Surrogate-model predictions

crystal	system	theory	charge-conserving binding energy for v_N(-1) + Be_i(+2) → v_N–Be_i(+1) [eV]
wurtzite GaN	Be interstitial paired with a vacancy on the N sublattice at nearest-neighbour distance	ML-predicted HSE06	2.68